Estimates for ideal, clean interfaces

cubic AcH2(111)/TiSi2(010) [Cmcm] interface by ML-predicted r²SCAN+rVV10 => work per unit area to separate the interface into two free surfaces 2.1 J/m^2